tetragonal NbRh2Au (P4/mmm); ML-r2SCAN; stiffness coefficient c11: 357 GPa
tetragonal Nb2Ga13Si4N3 (I4/mmm); ML-r2SCAN; stiffness coefficient c11: 202 GPa